Machine-learning estimates, not calculations

When a tetragonal V3B2(201)/cubic GaAs(100) junction is calculated with ML-predicted r2SCAN+rVV10 (remark: this method failed a lab check: work of separation), the ideal work of separation (W_sep) is 2.71 J/m².

We ran ML-predicted r2SCAN+rVV10 on an orthorhombic ZrSi2(021)/hexagonal Ho(10-10) junction and found that its ideal work of separation (W_sep) is 3.16 J/m².

When a hexagonal Ti5Si3(10-11)/rhombohedral Bi2Te2S(0001) junction is calculated with ML-predicted r2SCAN+rVV10 (remark: this method failed a lab check: work of separation), the ideal work of separation (W_sep) is 1.7 J/m².

We ran ML-predicted r2SCAN+rVV10 on a hexagonal Ti2GaN(0001)/orthorhombic BaCO3(001) junction (remark: this method failed a lab check: work of separation) and found that its ideal work of separation (W_sep) is 0.43 J/m².

When Fm-3m Ir(100) on P42/mnm IrO2(110) is calculated with ML-predicted r2SCAN+rVV10, the ideal work of separation (W_sep) is 2.97 J/m².

When a tetragonal CdZnTe2(112) [zincblende (110)]/orthorhombic Zn2SnO4(100) [spinel (110)] junction is calculated with ML-predicted r2SCAN+rVV10, the ideal work of separation (W_sep) is 0.95 J/m².

We ran ML-predicted r2SCAN+rVV10 on P21/m TaSe3(10-1) on Fm-3m Cs2ZrCl6(111) (remark: this method failed a lab check: work of separation) and found that its ideal work of separation (W_sep) is 0.2 J/m².

When an orthorhombic Ti3B4(001)/orthorhombic Ga(111) junction is calculated with ML-predicted r2SCAN+rVV10, the ideal work of separation (W_sep) is 3.05 J/m².